Surrogate-model predictions

ML-predicted r²SCAN run on anatase TiO₂, interstitial vanadium diffusion, q=+3 finished: migration barrier = 1.15 eV
ML-HSE06 run on tetragonal ZrO2, Be interstitial in the +2 charge state finished: kinetic barrier to long-range diffusion = 1.06 eV
ML-predicted HSE06 run on α-Al2O3, Lu interstitial with charge +1 finished: hopping barrier for long-range diffusion = 2.55 eV
ML-predicted r2SCAN run on ZrSiO4, C interstitial in charge state -2, zircon-type finished: migration energy = 1.24 eV